Neural-network predictions for possibly hypothetical materials (not calculations).

Crystal; Space group; Case; Theory; IP [eV]
monoclinic KCu2H3Se2O10; C2/m; (131) facet; ML-DFT-r2SCAN; 6.8
trigonal LiScSeS; P3m1; (11-20) facet; ML-r²SCAN+rVV10; 5.8
monoclinic GdBiTe3; P2_1/c; (001) facet; ML-DFT-r2SCAN; 5.3
orthorhombic Ra2PbZrO6; Amm2; (010) facet; ML-DFT-r2SCAN; 5.8
orthorhombic ordered Cs0.5Rb0.5I2; Pnna; (001) facet; ML-r²SCAN+rVV10; 5.6
orthorhombic CaCd2As2; Pmn2_1; (010) facet; ML-r²SCAN+rVV10; 4.3
triclinic Hf2TiO6; P-1; (-111) facet; ML-DFT-r2SCAN; 7.2
monoclinic Ca3Cu2Si4O14; C2/c; (110) facet; ML-DFT-r2SCAN; 6.5